Compound & Symmetry & Case & Method & Remark & Result \\
\hline
Ta2O5 & Pbam, no. 55 & - & ML-r2SCAN & - & hole mass 2.58 m_e \\
BaTiO3/LaSc0.5In0.5O3 on Sr0.5Pb0.5Zr0.25Sn0.75O3(001) & - & - & an ML model of a dielectric-dependent hybrid + SOC & this method failed a lab check & hole barrier from the first layer into the second 0.37 eV \\
C12H20N4O12P4 & P-1, no. 2 & - & ML-r²SCAN+rVV10 & - & predicted band gap 3.92 eV \\
As2Te2S & R-3m & neutral Te vacancy, Te-rich & ML-r²SCAN+rVV10 & - & formation energy 1.29 eV \\
IrPtP4 & Pbca, no. 61 & Pt_Ir + Ir_Pt antisite pair, charge: 0 & ML-r2SCAN & - & energy to exchange two nearby atoms 1.16 eV \\
Ta2AlC in contact with ZnO(000-1) & - & - & ML-r²SCAN with HSE06 band edges & this method failed a lab check & electron barrier 0.06 eV \\
YCdAsSe & P3m1, no. 156 & - & ML-HSE06 & - & electronic permittivity 8.5 \\
CaTa5Ni12Ge6 & Im-3m, no. 229 & - & ML-r2SCAN & - & formation energy -0.34 eV/atom \\